Estimated by a model fitted to DFT

Compound, Space group, System, Method, Result
Ga2O3, C2/m, "Fe_i(0), β-phase", ML-r2SCAN, migration energy 0.16 eV
SiC, -, "Ru interstitial carrying total charge +3, 3C", ML-predicted r2SCAN, migration barrier 2.91 eV
MgO, -, "Cl(i)(-1), rock-salt", ML-r2SCAN, migration energy 1.59 eV